Machine-learning estimates, not calculations

- o-HfO$_{2}$ (Pca2$_{1}$, orthorhombic), complex of Al on the Hf site and N at an interstitial site (Al$_{\mathrm{Hf}}$–N$_{\mathrm{i}}$): ML-HSE06 pair binding energy (Al$_{\mathrm{Hf}}^{1-}$ + N$_{\mathrm{i}}^{3+}$ ⇌ (Al$_{\mathrm{Hf}}$–N$_{\mathrm{i}}$)$^{2+}$, > 0 is attractive) 2.36 eV